Ta2OsThO3 (space group #67) was studied in ML-DFT-r2SCAN, where its predicted electronic band gap equals 0.00 eV.
Within ML-DFT-HSE06, an oxygen-on-arsenic antisite defect (O(As)) in AlAsO4 (space group #82) (remark: further charges may be stable) is found to have an E(0/-1) - E_VBM of 3.78 eV.
Within ML-DFT-r2SCAN, Ga6Ni6Zr (space group #71) is found to have an ωp of 3.35 eV.
the junction between Hg0.25Cd0.75Se0.0625Te0.9375 and Hg0.3125Cd0.6875S0.0625Te0.9375, coherently strained to (001)-oriented CdTe was studied in ML-HSE06 + SOC (remark: this method failed a lab check), where its conduction-band offset (Hg0.3125Cd0.6875S0.0625Te0.9375 minus Hg0.25Cd0.75Se0.0625Te0.9375) equals -0.08 eV.
Zn2TlIrO6 (space group C2/m) was studied in ML-DFT-r2SCAN, where its hole eff. mass equals 2.81 m0.
monolayer WSe2 on Ni(111) was studied in ML-r²SCAN+rVV10, where its ideal work of separation (unrelaxed) equals 1.07 J/m^2.
Within ML-r²SCAN, quasi-harmonic to first order, Sc3HfH4 (space group #164) is found to have a r2SCAN-calculated average linear thermal expansivity at T = 300 K of 10.3 ppm/°C.
Within ML-DFT-r2SCAN, GaPd6La2 (12-38) (space group #166) is found to have a surface energy per unit area of 1.21 J/m^2.
Rh2NiCu2ZrS9 (001) (space group #123) was studied in ML-DFT-r2SCAN, where its r2SCAN-calculated hydrogen adsorption energy ΔE_H equals -0.32 eV.
Ir8Ni21Cr4Al2 (space group #123) was studied in ML-DFT-r2SCAN, where its predicted electronic band gap equals 0.00 eV.
Within ML-r²SCAN with HSE06 band edges, Ca vacancy in Ca2SiO4 (space group Amm2) (in the growth that favours it most) (remark: further charges may be stable) is found to have a defect formation energy with EF halfway between the VBM and CBM of 0.13 eV.
La6VCu4Ir9Pd2 (space group R-3m) was studied in ML-DFT-r2SCAN, where its bulk elastic modulus equals 156 GPa.